The material of interest, Ba6Mn6Co3O20, has an ML-estimated Debye temperature of 375 K. The ML-estimated Debye temperature Θ_D of BeAs [P213] is on the order of 460 K.